Compound	Symmetry	System	Functional	Result
CuN3Th2	Immm, No. 71	-	ML-r2SCAN	volume 14.9 Å³/atom
Ge2In6Sr	P4/mmm, No. 123	-	ML-r2SCAN	cohesive energy 2.80 eV/atom
AsBaMgSbSr	Cmc21, No. 36	-	ML-r2SCAN+rVV10	transverse sound speed 2.26 km/s
CaO6Ra3Sr2	C2/m, No. 12	-	ML-r2SCAN+rVV10	universal anisotropy index 0.107
Cl5CsNaY	C2/c, No. 15	-	ML-r2SCAN+rVV10 shifted to the HSE06 gap	onset of direct absorption at 1 per μm 6.42 eV
Al2BiRhZn	P63/mmc, No. 194	-	ML-r2SCAN	interband ε2 (5 eV) 8.49
BNNb4Sn2	P-3m1, No. 164	-	ML-r2SCAN	highest plasma frequency 5.18 eV
Nb6RbS8	P-6, No. 174	-	ML-PBEsol	net magnetic moment 0.000 μB/atom
Se8Sn3Tl3	R-3m, No. 166	-	ML-r2SCAN+rVV10	interband ε2 (1.5 eV) 3.52
Ba2Rh2Zr3	C2/m, No. 12	(0 1 0) facet	ML-r2SCAN	tensile surface stress averaged over directions 0.79 N/m
Ca2O6PrV	Amm2, No. 38	-	ML-r2SCAN	distance to the next conduction band 0.08 eV
Ba2Mg2Tb	P4/mbm, No. 127	-	ML-r2SCAN	hydrostatic bulk modulus 20 GPa